# Neural-network predictions for materials that may not exist

ML-HSE06 run on BrScCrH6 in P-6m2, hexagonal finished: predicted energy band gap = 0.67 eV